Output of a DFT surrogate for real and hypothetical materials:

Formula  Space group  Theory  Interband imaginary permittivity ε″ at 5 eV
CaLaAu₅Ge₂  P4/mmm, tetragonal  ML-DFT (r2SCAN)  6.32
MgRhP  P6̄2m, hexagonal  ML-DFT (r2SCAN)  8.41
Hf₃ScNb₈TePt  I4mm, tetragonal  ML-DFT (r2SCAN)  12.1
YCrSb2  P4/nmm  ML-DFT (r2SCAN)  9.1
Ca5PNi4  I4/mmm  ML-r²SCAN+rVV10  3.92
Ba₆Ca₃In₃Si₈  Amm2, orthorhombic  ML-DFT (r2SCAN)  6.08
Sr₂Ca₅SnAs₂Ir₂  Cmcm, orthorhombic  ML-DFT (r2SCAN)  5.99
Sc₃As₂S  P3̄m1, trigonal  ML-DFT (r2SCAN)  8.31
Sm₃TmTi₈Si₈  P3̄m1, trigonal  ML-DFT (r2SCAN)  9.6
Ca₃La₅Sc₆Mn₂S₁₈  P2/m, monoclinic  ML-DFT (r2SCAN)  6.73
In₃As₄  Cmcm, orthorhombic  ML-DFT (r2SCAN)  7.45
LaYPt₄In₄  P4/mmm, tetragonal  ML-DFT (r2SCAN)  7.32
CaIn₃Pd₂Rh₂  P3̄m1, trigonal  ML-DFT (r2SCAN)  6.47
Sr₂Ag₃Ge₃Pd₄Rh₄  R3̄m, rhombohedral  ML-DFT (r2SCAN)  5.20
LaPd₂SnAs  P3̄m1, trigonal  ML-DFT (r2SCAN)  7.58
La₆GeAs₃P₂  C2/m, monoclinic  ML-r²SCAN+rVV10  8.34